Surrogate-model predictions

| formula | functional | remark | work of separation [J/m²] |
|---|---|---|---|
| ScPt3(100)/Sr2Ru3O10(10-1) interface | surrogate r2SCAN+rVV10 | - | 3.7 |
| TiAl(101)/TaIrTe4(001) interface | surrogate r2SCAN+rVV10 | - | 1.1 |
| Sc5Si3(0001)/Pt2Si3(0001) interface | surrogate r2SCAN+rVV10 | - | 3.2 |
| P63/mmc AuSn(10-11) on C2/m BiSe2(10-1) | surrogate r2SCAN+rVV10 | this method failed a lab check: work of separation | 1 |
| RbLaO2(0001)/Si(111) interface | surrogate r2SCAN+rVV10 | - | 0.4 |
| bcc W(100)/V3Sb(100) interface | surrogate r2SCAN+rVV10 | - | 5.6 |
| Rh(001)/N-terminated TaN(0001) (tungsten carbide type) | surrogate r2SCAN+rVV10 | this method has passed no lab check, and failed one on pairs that react | 3.7 |
| Cr(110)/MnP-type NiGe(111) | surrogate r2SCAN+rVV10 | this method has passed no lab check, and failed one on pairs that react | 3.7 |
| C2/m Ni3Sn4(20-1) on P4/nmm AgLaOS(001) | surrogate r2SCAN+rVV10 | this method failed a lab check: work of separation | 1.6 |